Machine-learning estimates, not calculations

compound  theory  remark  ideal work of separation [J/m²]
D0a TaNi₃(010)/cubic TiC(100) junction  ML-estimated r2SCAN+rVV10  -  4.6
Pnnm NiSb2(110) on P6/mmm ThNi2(10-11)  ML-estimated r2SCAN+rVV10  -  2.6
tetragonal CdZnTe₂(100) [zincblende (110)]/orthorhombic GeSe(100) junction  ML-estimated r2SCAN+rVV10  -  0.3
I4/mmm TiGa3(112) on P21/m TaSe3(001)  ML-estimated r2SCAN+rVV10  -  1
half-Heusler DyNiSb(110)/chalcopyrite CuAlTe₂(110) junction  ML-estimated r2SCAN+rVV10  -  1.4
bcc Ta(100)/triclinic HfZrO₄(110) [baddeleyite (110)] junction  ML-estimated r2SCAN+rVV10  this method failed a lab check: work of separation  2.2
tetragonal FePd(101)/tetragonal ZrS(001) junction  ML-estimated r2SCAN+rVV10  -  1.4
R-3m Ti5Al2C3(0001) on Pm-3m ScPd3(110)  ML-estimated r2SCAN+rVV10  -  4.3
cubic YIr₂(110)/antifluorite K₂S(110) junction  ML-estimated r2SCAN+rVV10  this method failed a lab check: work of separation  1.3
Pt(001) bonded to MoB₂(101̄4) (rhombohedral MoB₂ type)  ML-estimated r2SCAN+rVV10  this method has passed no lab check, and failed one on pairs that react  4.4
cubic LiBr(100)/monoclinic Pb₂O₃(101̄) junction  ML-estimated r2SCAN+rVV10  -  0.6
P-3m1 CaMg2Bi2(0001) on F-43m CdTe(111)B  ML-estimated r2SCAN+rVV10  -  0.9
tetragonal MoO₂(101)/fcc Cu(111) junction  ML-estimated r2SCAN+rVV10  -  1.8
Al(111) bonded to LaInO₃(100) (orthorhombic perovskite type)  ML-estimated r2SCAN+rVV10  this method failed a lab check: a work of adhesion's change between two substrates  1.6
Pm-3m LaZn(100) on Im-3m K(110)  ML-estimated r2SCAN+rVV10  -  0.7
F-43m GaN(110) on P21/m PbTi3O7(101)  ML-estimated r2SCAN+rVV10  -  0.8